Machine-learning estimates, not calculations

Calculations on Ge in interstitial configuration carrying total charge -2 in ZnSe (zinc-blende) with surrogate r2SCAN yield a diffusion barrier of 0.87 eV.
Calculations on Ni(i), q = +3 in wurtzite ZnO with estimated HSE06 yield a rate-limiting migration barrier of 0.98 eV.